Surrogate-model predictions

Crystal & Symmetry & System & Method & Remark & Result \\
\hline
HfZrO4 & Pc & one Ga atom in place of a host Hf atom in the first coordination shell of Fe occupying one Hf site, an ordered alloy & surrogate HSE06 & - & binding energy (positive if they attract) (Fermi level at mid-gap) -0.05 eV \\
zinc-blende SiC & - & complex of B in place of one Si atom and a F_i interstitial & ML-estimated HSE06 & shallow levels aren't counted & 0/-2 level relative to the VBM 2.07 eV \\
α-Al2O3 & - & complex of S at an O site and Y in place of one Al atom & surrogate HSE06 & - & binding energy with pair and constituents neutral 0.15 eV \\
monoclinic ZrO2 & - & substitutional calcium on the zirconium sublattice next to a Cr_i interstitial & ML-HSE06 & shallow levels aren't counted & transition level below conduction band (-1/-2) 0.79 eV \\
rutile SnO2 & - & Ca on Sn's site next to In on Sn's site & ML-estimated HSE06 & - & energy lowering upon pairing, Ca_Sn(0) + In_Sn(-1) → Ca_Sn–In_Sn(-1) 0.51 eV \\
wurtzite GaN & - & Y substituting for Ga as a nearest neighbour of a single Fe atom replacing Ga & surrogate HSE06 & shallow levels aren't counted & (+1/0) level measured from the valence band maximum 0.06 eV \\
m-HfO2 & - & Be on Hf's site next to a vacancy of O & surrogate HSE06 & - & fixed-charge binding energy (q = +2) 1.67 eV \\
bulk 2H-MoS2 & - & single Te atom replacing S with P occupying one S site as its nearest neighbour & ML-predicted HSE06 & - & charge-conserving binding energy for P_S(-1) + Te_S(0) → P_S–Te_S(-1) 0 eV \\
zinc-blende InP & - & Ga on In's site next to P on In's site & ML-predicted HSE06 & - & binding energy (positive if they attract) (Ga_In(0) + P_In(0) → Ga_In–P_In(0)) 0.09 eV \\
β-Si3N4 & - & V_N-K_i pair & ML-estimated HSE06 & shallow levels aren't counted & thermodynamic +2/+1 level above the valence band 1.91 eV \\
silicon & - & Ag on Si's site next to interstitial N & ML-predicted HSE06 & shallow levels aren't counted & depth of the 0/-1 level below the CBM 0.36 eV \\
TiSi2 & Fddd & lanthanum migration by the vacancy mechanism, C54, on Ti's site, paired with a vacancy of Ti & estimated r2SCAN & - & rate-limiting migration barrier 4.02 eV \\
zinc-blende GaSb & - & nearest-neighbour configuration of one Si atom in place of a host Sb atom and Br on the Sb sublattice & ML-HSE06 & - & energy released by the reaction Br_Sb(0) + Si_Sb(-1) → Br_Sb–Si_Sb(-1) 0.13 eV \\
WS2 & - & interstitial Cl carrying total charge -1, bulk 2H & ML-r2SCAN & - & migration energy 1.12 eV \\
monoclinic Ga2O3 & - & B on Ga's site next to S on O's site & ML-predicted HSE06 & - & binding energy associated with B_Ga(0) + S_O(+2) → B_Ga–S_O(+2) 1.08 eV \\
fluorite CaF2 & - & S on interstitial sites carrying total charge 0 & ML-HSE06 & - & kinetic barrier to long-range diffusion 0.71 eV \\